{"compound": "Mg3 Pt4 Tl4 Y1", "space_group": "P-62m, #189", "method": "ML-HSE", "predicted band-gap energy [eV]": 0.00}
{"compound": "B15 Bi2 K7 O30 Sr1", "space_group": "R32, #155", "method": "ML-r²SCAN", "modulus of rigidity (G) [GPa]": 17.8}
{"compound": "γ′-Cu3Al (100) on cubic NaF (100), fit 2", "method": "ML-r2SCAN+rVV10 with HSE06 band edges", "remark": "this method failed a lab check", "n-type SBH [eV]": 3.44}
{"compound": "Si impurity in HCP Co at T = 450 K", "method": "ML-r²SCAN", "GB segregation free energy [eV]": -0.27}
{"compound": "interface between W (110) and rutile-type GeO2 (110)", "method": "ML-r2SCAN+rVV10", "remark": "this method failed a lab check", "ideal work of separation [J/m^2]": 2.04}
{"compound": "Hf6C2N5", "space_group": "C2/m", "system": "(011) surface", "method": "ML-r²SCAN", "surface energy [J/m^2]": 1.70}
{"compound": "Sr3B2S6", "space_group": "C2/c", "system": "S vacancy", "method": "ML-DD-RSH-CAM", "remark": "further charges may be stable", "(-/0) acceptor level above the valence band [eV]": 3.91}
{"compound": "Ca1 Ge3 Tb1", "space_group": "Pmmn, #59", "system": "terbium–germanium anti-site defect pair, charge: 0", "method": "ML-r²SCAN", "site-exchange energy for two neighboring atoms [eV]": 2.83}